Machine-learning estimates, not calculations

| formula | symmetry | case | method | remark | location of ε(0/-1) above the valence band edge [eV] |
|---|---|---|---|---|---|
| monoclinic HfO2 | P21/c | Mo_Hf-Ni_Hf complex | ML-estimated HSE06 | shallow levels aren't counted | 3.09 |